# Machine-learning estimates for materials that may not exist

* Sr2MgBiP (#36): ML-r²SCAN+rVV10 shear modulus G 25.2 GPa
* LaNiSnRh (Ia-3d): ML-r²SCAN shear modulus G 31.3 GPa
* Rh2SnAs (#31): ML-r²SCAN shear modulus G 69 GPa
* Sr6AgZn2 (#12): ML-r²SCAN shear modulus G 8.8 GPa
* LaYCrO6 (#1): ML-r²SCAN shear modulus G 36.2 GPa
* C16H10CrO6S (#11): ML-r²SCAN shear modulus G 5.1 GPa
* ZnNbN (Pmm2): ML-r²SCAN+rVV10 shear modulus G 89 GPa
* SrY2 (#227): ML-r²SCAN shear modulus G 15.8 GPa
* Hf3I8Br4O36 (#156): ML-r²SCAN+U shear modulus G 21.3 GPa
* ordered Cs0.5Rb0.5GaS2 (#15): ML-r²SCAN shear modulus G 10.6 GPa
* YRhPt2 (#123): ML-r²SCAN shear modulus G 84 GPa
* LiNi3AlO5 (#2): ML-r²SCAN+U+rVV10 shear modulus G 117 GPa
* Ta3Ti3OsPd3W8 (#2): ML-r²SCAN shear modulus G 99 GPa
* MnH2 (manganese(II) hydride) (#51): ML-r²SCAN shear modulus G 54 GPa
* Nb4C3 (#44): ML-r²SCAN shear modulus G 149 GPa
* LiY3Te4 (R-3m): ML-r²SCAN+rVV10 shear modulus G 26.2 GPa
* Fe3Co2As3 (#121): ML-r²SCAN shear modulus G 44.8 GPa
* BaSr2MoN4 (#31): ML-r²SCAN shear modulus G 19.4 GPa
* τ-Ni20AlB14: ML-r²SCAN shear modulus G 101 GPa
* BaIr2Pd2 (#70): ML-r²SCAN shear modulus G 40.4 GPa
* Na3Mg2Sn (#227): ML-r²SCAN shear modulus G 14.1 GPa
* ZrPdSb (#51): ML-r²SCAN shear modulus G 39.3 GPa
* Mn7Al7Mo2P9O44 (#164): ML-r²SCAN+U shear modulus G 70 GPa
* Li2Pt3Ge (#212): ML-r²SCAN shear modulus G 50 GPa